Estimates, from a fitted model

ML-estimated bandgap [eV]
monoclinic PTeCo (P2₁/c, No. 14) is 0.34
Ag₃SBr₀.₂I₀.₈ is 1.04
CdSe₀.₇₄S₀.₂₆ is 1.86
Sr₀.₂₇₁₈Ba₁.₅₄₀₂H₂.₆₁₈Br is 3.09
cubic CuSe₂H₈Cl₆ (Fm3̄m, No. 225) is 2.72
BaAsO₃F is 5.23
Cu0.048Cs0.002TiS2 is 0.63
V₂Se₃Br₂ is 0.79
Ag₃SBr₀.₇I₀.₃ is 1.04
Zn₅.₆₉GaSn₀.₃₁O₈ (zinc gallium tin oxide) is 3.08
LaAgF₃ (lanthanum silver fluoride) is 4.23
Hg₃PO₄Br is 2.99
Re0.02W0.98O3 is 2.67
Sr₃SnSb₂Se₈ is 0.92
Ca₀.₇₆SeSn₀.₂₄ is 1.80
rhombohedral Li₂Pb(SeO₄)₂ (R3̄m, No. 166) is 4.14
W0.8Ti0.2Se2 is 0.86
Na₀.₉₇Tl₀.₀₃NdSe₂ (sodium thallium neodymium selenide) is 2.69
Ge₀.₇₉₉S₂.₉₃Se₀.₁Si₀.₁₄₁Sn₁.₀₂ is 2.20
Cs₂PdBr₁.₄₂Cl₂.₅₈ is 1.92
LiIn2NbO6 (P21/c) is 3.61
K₂PbO₂ (potassium lead oxide) is 2.51
Na₃Gd₂B₃O₉ is 5.20
KMo2AsS7 (C2/c) is 1.78
DyY₃S₆ (dysprosium yttrium sulfide) is 2.29
Rb2BaO2 is 3.29
Tl₂Sn₀.₉Pb₀.₁As₂S₆ is 1.68
Ba₂AlSbSe₅ is 2.07
CoSeF is 1.82
ZnAuBr3 is 2.91
Tb0.75Eu0.25TiTaO6 is 3.45
PbBa₂I₃N₄O₂ is 3.01